A fitted model's guesses for known or invented materials (not calculations)

ML-HSE06 hybrid DFT gives NaCu₇In₈S₁₆ (#82) an estimated VBM–CBM gap of 1.3 eV.
ML-HSE06 hybrid DFT gives SiTeSe (#9) an estimated VBM–CBM gap of 2.2 eV.
ML-HSE06 hybrid DFT gives Cu₃Ag₄TeS₃ (#15) an estimated VBM–CBM gap of 0.0 eV.
ML-HSE06 hybrid DFT predicts that MgRuBi (#216) has an estimated VBM–CBM gap of 0.0 eV.
ML-HSE06 hybrid DFT gives Li₇Pt₂Sb₃ (#164) an estimated VBM–CBM gap of 0.0 eV.
ML-HSE06 hybrid DFT gives Al₃InSb₁₂Se₂₄ (#11) an estimated VBM–CBM gap of 1.3 eV.
ML-HSE06 hybrid DFT gives InHf₂MnO₆ (#1) an estimated VBM–CBM gap of 2.8 eV.
ML-HSE06 hybrid DFT gives Sc₄AlGa₃C₂N₆ (#62) an estimated VBM–CBM gap of 1.3 eV.
ML-HSE06 hybrid DFT predicts that CaPbZn₂F₈ (#41) has an estimated VBM–CBM gap of 6.3 eV.
ML-HSE06+D3 gives Sn16Mo2O24Te3S (Pm) an estimated VBM–CBM gap of 1.4 eV.
ML-HSE06 hybrid DFT gives FeTiMnO6 (P-31c) an estimated VBM–CBM gap of 0.0 eV.
ML-DD-r2SCANH gives Li₂Mg₁₂ScAlO₁₆ (#123) an estimated VBM–CBM gap of 8.6 eV.
ML-HSE06 hybrid DFT predicts that Nb₂FeRuSb₂ (#215) has an estimated VBM–CBM gap of 1.0 eV.
ML-HSE06 hybrid DFT gives Mg₁₉SbCN₉O₂ (#194) an estimated VBM–CBM gap of 1.5 eV.
ML-HSE06 hybrid DFT predicts that Tl₄Zn₇GaI₁₉ (#142) has an estimated VBM–CBM gap of 3.3 eV.
ML-HSE06 hybrid DFT predicts that Ca2PdIrO8 (Cmmm) has an estimated VBM–CBM gap of 0.8 eV.